Surrogate-model predictions

Crystal, Functional, Remark, Work of interfacial separation [J m⁻²]
Y3Ge4(001)/Ba4Sb2O(001), ML-r²SCAN+rVV10, this method failed a lab check: work of separation, 1.1
CoGe2(110)/La4Ti3O12(01-12), ML-r²SCAN+rVV10, this method failed a lab check: work of separation, 1.01
ZrW2(110)/ZrB2(0001), ML-r²SCAN+rVV10, -, 6.25
HgIn(10-14)/SnWO4(010), ML-r²SCAN+rVV10, this method failed a lab check: work of separation, 0.54